Calculated results with some random noise added

According to approximate HSE06, Al on Y's site next to Hf on Y's site in bixbyite Y2O3 has a defect-pair binding energy for Al_Y(0) + Hf_Y(0) → Al_Y–Hf_Y(0) of 0.16 eV. At the approximate HSE06 level, the Ga_Al-V_Al complex in 2H-AlN (remark: Ga_Al–v_Al can rearrange into a lower defect; v_Al can rearrange into a lower defect) shows a binding energy (positive if they attract) (between neutral defects) of 0.39 eV. According to approximate HSE06, N on the O site beside a F_O substitution in romarchite (SnO) has a binding energy when E_F lies at mid-gap of 0.13 eV. At the approximate HSE06 level, the 1NN complex of one Be atom in place of a host Ga atom with one Mg atom in place of a host Ga atom in β-Ga2O3 (space group C2/m) shows a binding energy evaluated at mid-gap of 0.01 eV. According to approximate HSE06, a nearest-neighbor pair of a Si atom at an interstitial site and In in place of one Si atom in diamond cubic Si (space group Fd-3m) has a Fermi-level-dependent binding energy at mid-gap of 1.75 eV. At the approximate HSE06 level, a nearest-neighbor pair of tantalum substituting for hafnium and silicon substituting for hafnium in Hf0.5Zr0.5O2 in hafnia's polar orthorhombic form, with Hf and Zr in alternate (001) planes (remark: some electrons of Si_Hf–Ta_Hf(-2) may be the host's own; some electrons of Si_Hf(-2) may be the host's own) shows a binding energy associated with Si_Hf(-2) + Ta_Hf(0) → Si_Hf–Ta_Hf(-2) of 0.27 eV. At the approximate HSE06 level, a nearest-neighbor pair of a Li interstitial and Sc replacing a Hf atom in monoclinic HfO2 (remark: some electrons of Sc_Hf–Li_i(-1) may be the host's own) shows a binding energy for Sc_Hf(-1) + Li_i(0) → Sc_Hf–Li_i(-1) of -0.07 eV. At the approximate HSE06 level, Cd at a site normally held by Ga in the first coordination shell of Cd at a site normally held by Ga in hexagonal GaN shows a pair binding energy at total charge 0 of 0.7 eV. According to approximate HSE06, a vacancy left by a missing Si atom and P at a site normally held by Si on neighbouring sites in α-quartz SiO2 has a E_B (neutral) of 4.65 eV. According to approximate HSE06, the H_i-H_i pair in h-BN (space group P63/mmc) has a binding energy (positive if they attract) (Fermi level at the conduction band's bottom) of -0.43 eV. According to approximate HSE06, C on S's site next to a vacancy of S in 2H-MoS2 has a binding energy (positive if they attract) (Fermi level at the valence band's top) of 1.62 eV. At the approximate HSE06 level, a complex of an interstitial H atom and a single Ta atom replacing Zr at nearest-neighbour separation in monoclinic ZrO2 shows a pair binding energy at total charge -1 of -0.15 eV. At the approximate HSE06 level, Mg at a site normally held by Al adjacent to Si on the Al sublattice in alpha-Al2O3 (space group R-3c) shows a charge-conserving binding energy for Mg_Al(-1) + Si_Al(+1) → Mg_Al–Si_Al(0) of 0.68 eV. According to approximate HSE06, a complex of silicon on the lanthanum site and an O_i interstitial in hexagonal La2O3 has a binding energy of the pair in charge state +2 of 0.41 eV. At the approximate HSE06 level, the first-neighbour pair formed by N at a site normally held by C and a single N atom replacing C in 4H-SiC shows a binding energy (positive if they attract) (between neutral defects) of 0.07 eV. According to approximate HSE06, S at a Ge site paired with interstitial O in Ge-I has a Fermi-level-dependent binding energy at mid-gap of 0.11 eV. At the approximate HSE06 level, a complex of Al in place of one Sn atom and N replacing an O atom in tetragonal rutile SnO2 (remark: the host may rearrange around Al_Sn–N_O(0)) shows a binding energy in the neutral charge state of 0.78 eV. According to approximate HSE06, the N_O-Na_Mg pair in rock-salt MgO (remark: N_O–Na_Mg(+4) may not be converged; N_O(+4) may not be converged) has a Fermi-level-dependent binding energy at the valence band's top of 2.46 eV. At the approximate HSE06 level, the first-neighbour pair formed by the N_O substitutional defect and the As-on-Ge substitution in rutile GeO2 (space group P42/mnm) shows a neutral-state association energy of 2.54 eV. According to approximate HSE06, a H_i interstitial beside a vacant Ga site in zinc-blende GaP (remark: v_Ga can rearrange into a lower defect) has a binding energy (positive if they attract) (between neutral defects) of 3.49 eV. According to approximate HSE06, the nearest-neighbour configuration of Al on the Zn sublattice and Sn substituting for Zn in wurtzite ZnO has an energy gain upon Al_Zn(+1) + Sn_Zn(+1) + e⁻ → Al_Zn–Sn_Zn(+1) of -0.05 eV. According to approximate HSE06, the Na_Sr-Nb_Ti pair in tetragonal SrTiO3 (remark: sensitive to the host's soft mode; the perfect host can distort, which the reference lacks) has a binding energy (positive if they attract) (Na_Sr(-1) + Nb_Ti(+1) → Na_Sr–Nb_Ti(0)) of 0.06 eV. According to approximate HSE06, silicon in place of one indium atom beside carbon replacing an oxygen atom in bixbyite In2O3 (remark: C_O–Si_In(+4) has rearranged away from the named sites; the host may rearrange around C_O(+4)) has a charge-conserving binding energy for C_O(+4) + Si_In(+1) + e⁻ → C_O–Si_In(+4) of 1.21 eV. According to approximate HSE06, O on C's site next to O on C's site in diamond has a neutral complex dissociation energy of 4.8 eV. At the approximate HSE06 level, the In_Zn-N_Se pair in zinc-blende ZnSe (space group F-43m) shows a binding energy (positive if they attract) (between neutral defects) of 3.47 eV. At the approximate HSE06 level, one Na atom in place of a host Cd atom directly beside Na on the Cd sublattice in zinc-blende CdTe shows a complex binding energy with E_F at mid-gap of -0.1 eV. According to approximate HSE06, the Hf_In-V_Zn complex in InGaZnO4 (space group P2/m) (an ordered alloy) (remark: the host may rearrange around v_Zn(0)) has a binding energy in the neutral charge state of 2.38 eV. According to approximate HSE06, the Cl-on-O substitution directly beside H at an interstitial site in Cu2O (space group Pn-3m) has a binding energy (positive if they attract) (between neutral defects) of 1.71 eV.